Approximate values from a learned model for real and hypothetical materials:

## amorphous C57B19H17N7 at 2.899 g/cm³
ML-DFT-r2SCAN results
remark: a learned potential made the glass
ε(0): 10.4